| Compound | Symmetry | Method | Remark | Result |
|---|---|---|---|---|
| monoclinic Ga₄Sc₃LaTe₈Se₄ | Cm | ML-r2SCAN+rVV10 | - | VB1–VB2 splitting 0.192 eV |
| monoclinic LiCd₂Se₂O₇H | P2₁/c | ML-hybrid DFT (HSE06) | - | predicted smallest same-k valence-to-conduction gap with SOC 5.26 eV |
| tetragonal Zn₄Rh₂La | P4₂/mnm | ML-DFT (r2SCAN) | - | λ at the reflectance dip 501 nm |
| La₂₉.₈Si₁₀.₅O₄₇.₈N₁₁.₉ glass | - | ML-r2SCAN with HSE06's shift | a learned potential made the glass; this method failed a lab check | index of refraction at 633 nm 2.089 |